Output of a DFT surrogate:

crystal & symmetry & method & energy of formation [eV per atom] \\
\hline
AlMg$_{8}$O$_{32}$Rh$_{15}$ & R$\bar{3}$m & ML-PBE0 & -1.60 \\